Compound; Space group; Case; Theory; Remark; Result
VGe3TeCl3O2F8; P-1; -; ML-r2SCAN+rVV10; -; cohesive energy 4.1 eV/atom
rhombohedral lanthanum gallate; R-3c, No. 167; vacant oxygen site (Va_O), in the growth regime where the defect forms most readily; ML-r2SCAN with HSE06 band edges; further charges may be stable; formation energy with Fermi level at valence band top (charge +1) -1.1 eV
orthorhombic CoO6SiTe; Pbcn, No. 60; -; ML-r2SCAN+U; -; minimum lattice thermal conductivity 1.7 W/(m K)
Au4InGe; C2/m; -; ML-r2SCAN meta-GGA; -; reflectance (450 nm) 67 %